Approximate values from a learned model for materials that may not exist.

Calculations on TaRu on Si(110), with segregated Y with ML-r2SCAN yield an interface energy of -0.42 J/m².

With ML-r2SCAN, we obtain for Au5Sn on InGaP2(001) an interface energy of 0.26 J/m².

Calculations on the InAs (001)/V3Ir interface with ML-r2SCAN yield an interface energy of 1.20 J/m².

Calculations on the SiGe (110)/TiNi2Ga interface with ML-r2SCAN yield an interface energy of 0.53 J/m².